As2CrKOSe6 (C2) | ML-r2SCAN+rVV10 | mean electron effective mass 1.3 electron masses
In0.1875Al0.8125As/Si0.21875Ge0.78125 on Ge(001) | ML-HSE06 + spin-orbit coupling (remark: this method failed a lab check) | hole barrier from the first layer into the second -0.8 eV
non-crystalline silicon aluminum yttrium oxide (Al/(Si+Al+Y) = 0.29, Y/(Si+Al+Y) = 0.07) | an ML model of a learned potential | density 2.5 g/cm³
BaF16Sr7 (Fm-3m) | ML-DFT-r2SCAN | estimated band gap 7.3 eV
FIrS (Pmn2_1), fluorine monovacancy (V_F) | ML-DFT-HSE06 (remark: further charges may be stable) | transition level above valence band (0/-1) 1.0 eV
non-crystalline tungsten zirconium zinc oxide (Zr/(W+Zr+Zn) = 0.19, Zn/(W+Zr+Zn) = 0.08) | ML-DFT-r2SCAN (remark: a learned potential made the glass) | static dielectric constant 12
BeCuGaS4Zn (P222_1), copper vacancy migration, ion charge: 1, path: the easiest | ML-HSE06 on a learned potential's paths | migration barrier 1.2 eV
B26CSi8Ta11 (P4/mmm) | ML-DFT-r2SCAN | formation energy -0.4 eV per atom
non-crystalline As-S-Si (28 at.% S and 4 at.% Si, balance As) | ML-DFT-HSE06 (remark: a learned potential made the glass) | estimated gap without tail states 2.0 eV
I-42d SiO2(100) on R-3m TlBiS2(10-14), fit 2 | ML-r2SCAN+rVV10 with HSE06 band edges | valence offset (film less substrate) -4.1 eV
Mo4NbW3 (P-4m2) | ML-DFT (LDA) | estimated band gap 0.0 eV
interface of Al0.75Ga0.25As0.625Sb0.375 with Zn0.1875Mg0.8125S0.625Te0.375, strained to GaAs0.625P0.375 (110) | ML-HSE06 + spin-orbit coupling (remark: this method failed a lab check) | hole barrier from the first layer into the second 1.2 eV
CHf2O8Sc5 (R-3m) | ML-DFT-PBEsol | resistivity at 300 K 42 μΩ cm
YFAl3 (I4mm), neutral Al vacancy, Al-rich | ML-DFT-r2SCAN | formation energy 0.2 eV
AgAs2Tb (Pnma), (1 0 0) surface plane | ML-DFT-r2SCAN | work function 4.6 eV
GaP (F-43m), P_Ga + Ga_P antisite pair, charge: 0 | ML-r2SCAN+rVV10 | energy to exchange two nearby atoms 3.2 eV